Surrogate-model predictions

{"compound": "film of Ta2AlC(0001) on PtSe2(0001)", "method": "surrogate r2SCAN+rVV10", "separation work [J/m²]": 2.32}
{"compound": "film of Y3TaO7(100) on InP(110)", "method": "surrogate r2SCAN+rVV10", "separation work [J/m²]": 1}
{"compound": "I4/mmm SrGa4(103) on P-3m1 SrZn2As2(10-11)", "method": "surrogate r2SCAN+rVV10", "remark": "this method failed a lab check: work of separation", "separation work [J/m²]": 1.02}
{"compound": "film of ScAl3(100) on Ti2AlN(0001)", "method": "surrogate r2SCAN+rVV10", "separation work [J/m²]": 3.99}